{"formula": "CdTe(001)/V3Si interface", "xc": "ML-DFT-r2SCAN", "interface energy [J/m²]": 1.14}
{"formula": "Ag1 In1 O3", "sg": "Pnma, no. 62", "xc": "ML-DFT-HSE06", "electronic permittivity": 6.90}
{"formula": "B2 Lu2 O11 Ti3", "sg": "R-3c, no. 167", "xc": "ML-r2SCAN, quasi-harmonic to first order", "mean linear thermal expansion at 300 K by r2SCAN [10⁻⁶/K]": 4.8}
{"formula": "Be6 Co5 Cr3", "sg": "P4/mmm, no. 123", "xc": "ML-DFT-PBEsol", "predicted band gap [eV]": 0.00}